ML-DFT-r2SCAN predicts that Ca₄MnAl₈CuPd₂Rh₄ in Cmcm has a stiffness matrix element C66 of 39 GPa. ML-r2SCAN+rVV10 gives Sc10CuP4H16SO18 in P21 a stiffness matrix element C66 of 36 GPa. ML-DFT-r2SCAN predicts that Y2AgSn3 in Fmmm has a stiffness matrix element C66 of 29 GPa. ML-DFT-r2SCAN predicts that V₃PtCr₄ in Pmmm has a stiffness matrix element C66 of 83 GPa.